Sr0.5Pb0.5HfO3/BaHf0.75Sn0.25O3 heterojunction, strained to SrTiO3 (001); an ML model of a dielectric-dependent hybrid + SOC (remark: this method failed a lab check); valence-band edge of Sr0.5Pb0.5HfO3 above that of BaHf0.75Sn0.25O3: 1.36 eV